{"formula": "a-Al0.6Ge0.4O1.7/Si insulator-semiconductor interface", "xc": "ML-r2SCAN with hybrid band edges", "remark": "a learned potential made the glass; this method failed a lab check", "electron barrier from Si into Al0.6Ge0.4O1.7 [eV]": 0.9}
{"formula": "amorphous Zr0.76Nb0.24Ox", "xc": "ML-r2SCAN+rVV10", "remark": "a learned potential made the glass", "E [GPa]": 126}
{"formula": "GaAs/Mg0.3125Cd0.6875Se heterojunction, (001) orientation, at the in-plane lattice constant of GaAs0.8125P0.1875", "xc": "ML-HSE06+SOC", "remark": "this method failed a lab check", "electron barrier from GaAs into Cd0.6875Mg0.3125Se [eV]": -0.4}
{"formula": "Sr0.5Pb0.5Zr0.75Ti0.25O3/Pb0.5Sr0.5TiO3 heterojunction, (001) orientation, at the in-plane lattice constant of KNbO3", "xc": "an ML model of a dielectric-dependent hybrid+SOC", "remark": "this method failed a lab check", "electron barrier from Sr0.5Pb0.5Zr0.75Ti0.25O3 into Sr0.5Pb0.5TiO3 [eV]": -0.9}
{"formula": "monoclinic HfNiCa2O6", "sg": "P21/c", "xc": "ML-hybrid DFT (HSE06)", "predicted band gap [eV]": 2.6}
{"formula": "2L-Co2AsS2", "xc": "ML-r2SCAN+rVV10", "remark": "this method failed a lab check", "W_sep [J m-2]": 0.57}
{"formula": "Tc solute in hcp Co at 600 K", "xc": "ML-DFT (r2SCAN)", "free energy change per solute atom on segregation from the bulk to grain boundaries [eV]": -0.2}
{"formula": "RbLuSe2(10-14)/tetragonal BaTiO3(210), coincidence cell 3", "xc": "ML-r2SCAN+rVV10 with HSE06 band edges", "hole barrier from RbLuSe2 into BaTiO3 [eV]": 1.8}